- WNi₄ in contact with 6H-SiC(0001̄): ML-r2SCAN meta-GGA energy per unit interface area 1.3 J/m²